Surrogate-model predictions

| Compound | Method | Remark | Work of separation W_sep [J/m²] |
|---|---|---|---|
| bcc Ta(110)/cubic FeNi3(100) stack | ML-estimated r²SCAN+rVV10 | - | 5.35 |
| C15 NdPt2(111)/cubic Li3Sb(100) stack | ML-estimated r²SCAN+rVV10 | this method failed a lab check: work of separation | 1.97 |